Estimates, from a fitted model

Each compound, then its ML-estimated heat conductivity [W m⁻¹ K⁻¹]
MnPTe3, 3.4
YSeRhO2, 4.7
Ba₀.₄₂Ni₄Sb₇.₄₉Sn₄.₅₁, 17
Zr₃Pd₃Ga₄, 9
SrO₃H₄, 2.8
Lu₂Zn₂O₅, 6.9
BeAl₁.₉₈Cr₀.₀₂O₄, 29
LiGeNO, 15
Er₂Al₂Lu₂Si₆O₂₁, 4.5
BaGa₂GeTe₆, 0.64
InN0.92O0.08, 32
Ba₂LuSi₂N₅, 3.2
Li2HfTeS6, 1.3
Yb₃Ga₅O₁₂, 5.9
ScSe2, 2.6
Y₅Fe₅S₆O₉, 3.6